A carbon-on-phosphorus substitution in P2S3 in P21/c (under the most favorable growth conditions for the defect) was studied in ML-r2SCAN+rVV10 with HSE06 band edges (remark: further charges may be stable), where its defect formation energy at the valence band maximum (q = +2) equals 1.51 eV. Interstitial Se in Zn2SeS in R3m (in the growth that favours it most) was studied in ML-r2SCAN with HSE06 band edges (remark: further charges may be stable), where its defect formation energy at the valence band maximum (q = +2) equals 2.18 eV. Within ML-r2SCAN with HSE06 band edges, a cerium-on-indium substitution in In2Se3 in I41/amd (under the most favorable growth conditions for the defect) (remark: further charges may be stable) is found to have a defect formation energy at the valence band maximum (q = +2) of 0.39 eV. Within ML-r2SCAN with HSE06 band edges, the cadmium self-interstitial in CaCdTe2 in Pna21 (under the most favorable growth conditions for the defect) (remark: further charges may be stable) is found to have a defect formation energy at the valence band maximum (q = +2) of -1.53 eV. Within ML-r2SCAN with HSE06 band edges, a sulfur-on-indium antisite in LiInS2 in I-42d (under the most favorable growth conditions for the defect) (remark: further charges may be stable) is found to have a defect formation energy at the valence band maximum (q = +2) of 0.92 eV. Within ML-r2SCAN with HSE06 band edges, a selenium-on-gallium antisite in CaGa2Se4 in Fddd (under the most favorable growth conditions for the defect) (remark: further charges may be stable) is found to have a defect formation energy at the valence band maximum (q = +2) of 0.55 eV. Within ML-r2SCAN with HSE06 band edges, a vanadium-on-magnesium substitution in MgB2C2 in Cmce (under the most favorable growth conditions for the defect) (remark: further charges may be stable) is found to have a defect formation energy at the valence band maximum (q = +2) of 0.76 eV. Interstitial Al in Sr3Al3P5 in R-3c (in the growth that favours it most) was studied in ML-r2SCAN+rVV10 with HSE06 band edges (remark: further charges may be stable), where its defect formation energy at the valence band maximum (q = +2) equals -0.14 eV. Within ML-r2SCAN with HSE06 band edges, the titanium self-interstitial in NaTi2N3 in Cmc21 (under the most favorable growth conditions for the defect) (remark: further charges may be stable) is found to have a defect formation energy at the valence band maximum (q = +2) of -1.09 eV. Within ML-r2SCAN+rVV10 with HSE06 band edges, Cd on Hg's site in MgCd3Hg2Te6 in I-42d (in the growth that favours it most) (remark: further charges may be stable) is found to have a defect formation energy at the valence band maximum (q = +2) of 0.86 eV. Within ML-r2SCAN with HSE06 band edges, P on O's site in Ca2MgO3 in P-3m1 (in the growth that favours it most) (remark: further charges may be stable) is found to have a defect formation energy at the valence band maximum (q = +2) of -0.07 eV. Within ML-r2SCAN+rVV10 with HSE06 band edges, a molybdenum vacancy in WMoSe4 in P-6m2 (under the most favorable growth conditions for the defect) (remark: further charges may be stable) is found to have a defect formation energy at the valence band maximum (q = +2) of 3.94 eV.